Surrogate-model predictions

cubic KF(100) with a cubic Ir2P(110) overlayer
functional: ML-estimated r2SCAN+rVV10
remark: this method failed a lab check: work of separation
work of separation: 0.35 J/m²

cubic CdSe(110) with a hexagonal HfB2(10-11) overlayer
functional: ML-estimated r2SCAN+rVV10
remark: this method failed a lab check: work of separation
work of separation: 1.41 J/m²

P6/mmm YB2(10-11) on R-3 ZnSnF6(01-12)
functional: ML-estimated r2SCAN+rVV10
remark: this method failed a lab check: work of separation
work of separation: 1.11 J/m²

I-42m Cu2CdSnTe4(001) on Pnnm RuSb2(010)
functional: ML-estimated r2SCAN+rVV10
work of separation: 0.6 J/m²

rhombohedral HgIn(01-12) with a tetragonal Nb4N5(001) overlayer
functional: ML-estimated r2SCAN+rVV10
work of separation: 1.15 J/m²

P63/mmc Ti3AlC2(0001) on P6/mmm SrPd5(0001)
functional: ML-estimated r2SCAN+rVV10
work of separation: 5.27 J/m²

Fm-3m LaH2(111) on F-43m ZnS(111)A
functional: ML-estimated r2SCAN+rVV10
remark: this method failed a lab check: work of separation
work of separation: 1.18 J/m²

orthorhombic Pt3Ge2(101) with a tetragonal Y2BiO2(101) overlayer
functional: ML-estimated r2SCAN+rVV10
work of separation: 1.59 J/m²

Be(0001) on top of ZrSiO4(100)
functional: ML-estimated r2SCAN+rVV10
remark: this method failed a lab check: a work of adhesion's change between two substrates
work of separation: 0.82 J/m²

orthorhombic RuGa2(001) with a tetragonal FePt(101) overlayer
functional: ML-estimated r2SCAN+rVV10
remark: this method failed a lab check: work of separation
work of separation: 3.86 J/m²

tetragonal LaOCl(001) with a tetragonal V3B2(100) overlayer
functional: ML-estimated r2SCAN+rVV10
remark: this method failed a lab check: work of separation
work of separation: 0.99 J/m²

I4/mmm Gd2BiO2(001) on Pm-3m SrTl(110)
functional: ML-estimated r2SCAN+rVV10
work of separation: 1.89 J/m²